{"formula": "amorphous 57.8SiO2–22.5BaO–7Al2O3–12.8TiO2 (mol%)", "xc": "ML-r2SCAN+rVV10", "remark": "a learned potential made the glass", "ΔE_form [eV per atom]": -3.15}
{"formula": "a-As23Mg23Se48Te6", "xc": "ML-r2SCAN+rVV10", "remark": "a learned potential made the glass", "ΔE_form [eV per atom]": -0.52}
{"formula": "amorphous 72SnO2–22GeO2–6ZrO2 (mol%)", "xc": "ML-r2SCAN+rVV10", "remark": "a learned potential made the glass", "ΔE_form [eV per atom]": -1.82}
{"formula": "amorphous 38.8Nb2O5–26.4Al2O3–34.7HfO2 (mol%)", "xc": "ML-r2SCAN+rVV10", "remark": "a learned potential made the glass", "ΔE_form [eV per atom]": -3.13}
{"formula": "a-Nb41Se46S13", "xc": "ML-r2SCAN+rVV10", "remark": "a learned potential made the glass", "ΔE_form [eV per atom]": -0.77}
{"formula": "amorphous Te11In7Se82", "xc": "ML-r2SCAN+rVV10", "remark": "a learned potential made the glass", "ΔE_form [eV per atom]": -0.01}
{"formula": "a-La0.58Hf0.42O1.002N0.472", "xc": "ML-r2SCAN+rVV10", "remark": "a learned potential made the glass", "ΔE_form [eV per atom]": -3.03}
{"formula": "a-As27Ge42Te31", "xc": "ML-r2SCAN+rVV10", "remark": "a learned potential made the glass", "ΔE_form [eV per atom]": 0.09}
{"formula": "a-Si47N42B11 (2.253 g/cm3)", "xc": "ML-r2SCAN+rVV10", "remark": "a learned potential made the glass", "ΔE_form [eV per atom]": -0.62}
{"formula": "amorphous 56SiO2–44HfO2 (mol%)", "xc": "ML-r2SCAN+rVV10", "remark": "a learned potential made the glass", "ΔE_form [eV per atom]": -3.25}
{"formula": "amorphous 46Al2O3–29.2TeO2–24.8BaO (mol%)", "xc": "ML-r2SCAN+rVV10", "remark": "a learned potential made the glass", "ΔE_form [eV per atom]": -2.78}
{"formula": "a-Nb0.62Si0.38O1.595N0.477", "xc": "ML-r2SCAN+rVV10", "remark": "a learned potential made the glass", "ΔE_form [eV per atom]": -2.44}